## K0.5Ag0.5NbO3/BaSnO3 on Ba0.5Ca0.5ZrO3(001)
an ML model of a dielectric-dependent hybrid with spin–orbit coupling results
remark: this method failed a lab check
conduction band offset ΔEc (positive if lower in K₀.₅Ag₀.₅NbO₃): -0.24 eV

## Ca₀.₅Pb₀.₅Zr₀.₅Ge₀.₅O₃/Sr₀.₅Pb₀.₅TiO₃ interface, strained to K₀.₅Ag₀.₅NbO₃ (001)
an ML model of a dielectric-dependent hybrid with spin–orbit coupling results
remark: this method failed a lab check
conduction band offset ΔEc (positive if lower in Ca₀.₅Pb₀.₅Zr₀.₅Ge₀.₅O₃): -1.91 eV

## β-Al₁.₂₅In₀.₂₅Ga₀.₅O₃/β-AlIn₀.₂₅Ga₀.₇₅O₃ interface, strained to β-Al₁.₅In₀.₅O₃ (001)
an ML model of a dielectric-dependent hybrid with spin–orbit coupling results
remark: this method failed a lab check
conduction band offset ΔEc (positive if lower in β-Al₁.₂₅In₀.₂₅Ga₀.₅O₃): -0.12 eV

## β-Al₁.₂₅In₀.₅Ga₀.₂₅O₃/β-(Al₀.₇₅Ga₀.₂₅)₂O₃ interface, strained to β-Ga₂O₃ (001)
an ML model of a dielectric-dependent hybrid with spin–orbit coupling results
remark: this method failed a lab check
conduction band offset ΔEc (positive if lower in β-Al₁.₂₅In₀.₅Ga₀.₂₅O₃): 0.80 eV